Formula & Functional & Remark & Formation energy per atom (E_form) [eV/atom] \\
\hline
amorphous (Ga2O3)0.265(Al2O3)0.206(SiO2)0.324(SnO2)0.206 & ML-r²SCAN+rVV10 & a learned potential made the glass & -2.47 \\
amorphous (Al2O3)0.766(SiO2)0.198(Y2O3)0.036 & ML-r²SCAN+rVV10 & a learned potential made the glass & -3.22 \\
amorphous Ni59Hf26P15 (at.%) & ML-DFT (r2SCAN) & a learned potential made the glass & -0.59 \\
amorphous W18Si57B25 (at.%) & ML-DFT (r2SCAN) & a learned potential made the glass & 0.25 \\
amorphous Si0.95Ca0.05O0.78N0.78 & ML-r²SCAN+rVV10 & a learned potential made the glass & -1.93 \\
amorphous (Lu2O3)0.802(HfO2)0.198 & ML-r²SCAN+rVV10 & a learned potential made the glass & -3.70 \\
amorphous C63Si24H13 (2.656 g/cm3) & ML-r²SCAN+rVV10 & a learned potential made the glass & 0.38 \\
amorphous La0.94B0.06O1.265N0.156 & ML-r²SCAN+rVV10 & a learned potential made the glass & -3.33 \\
amorphous (TiO2)0.667(GeO2)0.308(In2O3)0.026 & ML-r²SCAN+rVV10 & a learned potential made the glass & -2.75 \\
amorphous (HfO2)0.824(Sc2O3)0.176 & ML-r²SCAN+rVV10 & a learned potential made the glass & -3.76 \\
amorphous Ta75Nb14Pd8B3 (at.%) & ML-DFT (r2SCAN) & a learned potential made the glass & 0.10 \\
amorphous Fe77Si12B11 (at.%) & ML-DFT (r2SCAN) & a learned potential made the glass & -0.02 \\
amorphous As41Sb28Te31 (at.%) & ML-r²SCAN+rVV10 & a learned potential made the glass & 0.09 \\
amorphous Cr42Ta30Si28 oxide & ML-r²SCAN+rVV10 & a learned potential made the glass & -2.67 \\
amorphous Si19Sb56S25 (at.%) & ML-r²SCAN+rVV10 & a learned potential made the glass & -0.09 \\
amorphous Y43Mo41Al16 oxide & ML-r²SCAN+rVV10 & a learned potential made the glass & -3.08 \\
amorphous Al51Fe18H31 (at.%, 2.372 g/cm3) & ML-r²SCAN+rVV10 & a learned potential made the glass & 0.09 \\
amorphous Hf41Zr31Ti21La7 oxide & ML-r²SCAN+rVV10 & a learned potential made the glass & -3.64 \\
amorphous Zr73Al19Hf8 oxynitride with 50% N & ML-r²SCAN+rVV10 & a learned potential made the glass & -2.56 \\
amorphous Ge17S51Se19Te13 & ML-r²SCAN+rVV10 & a learned potential made the glass & -0.08 \\
amorphous Ta47Zr34Hf19 (at.%) & ML-DFT (r2SCAN) & a learned potential made the glass & 0.19 \\
amorphous Si83Ba7Y6Al4 oxynitride with 22% N & ML-r²SCAN+rVV10 & a learned potential made the glass & -2.59 \\
amorphous Nb64N36 (at.%, 1.895 g/cm3) & ML-r²SCAN+rVV10 & a learned potential made the glass & -0.74 \\
amorphous Ni44Co41Zr15 & ML-DFT (r2SCAN) & a learned potential made the glass & -0.07 \\
amorphous Sc93Si7 oxynitride with 21% N & ML-r²SCAN+rVV10 & a learned potential made the glass & -3.27 \\
amorphous (In2O3)0.8(P2O5)0.2 & ML-r²SCAN+rVV10 & a learned potential made the glass & -1.99 \\
amorphous (SiO2)0.503(Al2O3)0.227(CaO)0.27 & ML-r²SCAN+rVV10 & a learned potential made the glass & -3.17 \\
amorphous (SnO2)0.576(WO3)0.294(In2O3)0.13 & ML-r²SCAN+rVV10 & a learned potential made the glass & -1.90 \\
amorphous Si79C21 (2.542 g/cm3) & ML-r²SCAN+rVV10 & a learned potential made the glass & 0.25 \\
amorphous Sb26Se43S18Te13 & ML-r²SCAN+rVV10 & a learned potential made the glass & -0.07 \\
amorphous Si0.86B0.14O0.965N0.643 & ML-r²SCAN+rVV10 & a learned potential made the glass & -2.05 \\
amorphous P78Ti22 oxide & ML-r²SCAN+rVV10 & a learned potential made the glass & -2.47 \\